Surrogate-model predictions

A complex of Li at an interstitial site and a K-for-C substitution (Li_i–K_C) in 4H-SiC was studied in surrogate HSE06, where its binding energy (positive if they attract) (K_C(+1) + Li_i(+1) → K_C–Li_i(+2)) equals 0.76 eV. F on Te's site next to F on Te's site in zinc-blende CdTe [F-43m] was studied in ML-estimated HSE06, where its binding energy (positive if they attract) (between neutral defects) equals 0.94 eV. Within ML-HSE06, a complex of a Zn-for-In substitution and a F-for-P substitution (ZnIn–FP) in ZB InP is found to have a binding energy (positive if they attract) (F_P(+2) + Zn_In(-1) → F_P–Zn_In(+1)) of 1.06 eV. Within surrogate HSE06, a complex of a Ti-for-Ge substitution and a Na-for-Ge substitution (TiGe–NaGe) in alpha-quartz GeO2 is found to have a binding energy (positive if they attract) (Fermi level at the conduction band's bottom) of 0.24 eV. Within ML-predicted HSE06, a complex of Li at an interstitial site and a F-for-N substitution (Li_i–F_N) in hexagonal BN is found to have a binding energy (positive if they attract) (F_N(0) + Li_i(-1) → F_N–Li_i(-1)) of 3.76 eV. Within estimated HSE06, F on O's site next to Mg on Ti's site in anatase TiO2 [I41/amd] is found to have a binding energy (positive if they attract) (F_O(+1) + Mg_Ti(+1) → F_O–Mg_Ti(+2)) of 0.25 eV. A complex of an In-for-Zr substitution and a Ba-for-Hf substitution (InZr–BaHf) in ordered Hf0.5Zr0.5O2 [Pc] (an ordered alloy) was studied in surrogate HSE06, where its binding energy (positive if they attract) (Fermi level at the conduction band's bottom) equals -0.13 eV. Within surrogate HSE06, a complex of an As-for-O substitution and an Al-for-Hf substitution (AsO–AlHf) in HfO2 [Pca2_1] is found to have a binding energy (positive if they attract) (Al_Hf(-1) + As_O(-1) → Al_Hf–As_O(-2)) of 0.51 eV. A complex of interstitial Ga and a Mn-for-Ga substitution (Ga_i–Mn_Ga) in beta-Ga2O3 [C2/m] was studied in ML-predicted HSE06, where its binding energy (positive if they attract) (Mn_Ga(-1) + Ga_i(+3) → Mn_Ga–Ga_i(+2)) equals 2.24 eV. A complex of a substitutional Te dopant and a substitutional Se dopant (TeGe–SeGe) in alpha-Ge was studied in ML-HSE06, where its binding energy (positive if they attract) (between neutral defects) equals 0.42 eV. Y on Zr's site next to interstitial Cu in monoclinic ZrO2 [P21/c] was studied in ML-HSE06, where its binding energy (positive if they attract) (Y_Zr(-1) + Cu_i(+3) → Y_Zr–Cu_i(+2)) equals 0.81 eV. Within ML-predicted HSE06, Ge on Si's site next to interstitial vanadium (V, which isn't a vacancy) in beta-Si3N4 [P63/m] is found to have a binding energy (positive if they attract) (between neutral defects) of 0.95 eV. A complex of a Sn-for-Al substitution and a Li-for-Al substitution (SnAl–LiAl) in wurtzite AlN [P6_3mc] was studied in surrogate HSE06, where its binding energy (positive if they attract) (Fermi level at mid-gap) equals 1.21 eV. Within estimated HSE06, a complex of a S-for-O substitution and a Ga-for-Al substitution (SO–GaAl) in alpha-Al2O3 [R-3c] is found to have a binding energy (positive if they attract) (Fermi level at the valence band's top) of 0.3 eV. Within estimated HSE06, La on Sr's site next to Se on O's site in tetragonal SrTiO3 [I4/mcm] is found to have a binding energy (positive if they attract) (between neutral defects) of -0.14 eV. Within ML-estimated HSE06, a complex of a Sn-for-Zn substitution and a Se-for-O substitution (SnZn–SeO) in wurtzite ZnO [P6_3mc] is found to have a binding energy (positive if they attract) (between neutral defects) of -0.01 eV.